formula  theory  unrelaxed work of separation [J/m²]
monolayer Bi2Se3 on Ga(010)  ML-r2SCAN+rVV10  1.00
single-layer MoSSe (S side down) contacted by WSi2(110)  ML-r2SCAN+rVV10  1.08
single-layer ZrSe3 contacted by TiN(110)  ML-r2SCAN+rVV10  2.28
single-layer MoS2 contacted by Pt(100)  ML-r2SCAN+rVV10  1.68
single-layer MoS2 contacted by ZrN(100)  ML-r2SCAN+rVV10  1.27
single-layer PtS2 contacted by Pt3Sn(111)  ML-r2SCAN+rVV10  1.21
single-layer PdSe2 contacted by Au(100)  ML-r2SCAN+rVV10  0.96
single-layer InSe contacted by VSe2  ML-r2SCAN+rVV10  0.25
single-layer PbI2 contacted by In(101)  ML-r2SCAN+rVV10  0.26
monolayer HfS2 on Al(111)  ML-r2SCAN+rVV10  0.51
single-layer ZrS3 contacted by Sn(100)  ML-r2SCAN+rVV10  0.36
monolayer SnSe2 on Ca2N  ML-r2SCAN+rVV10  2.68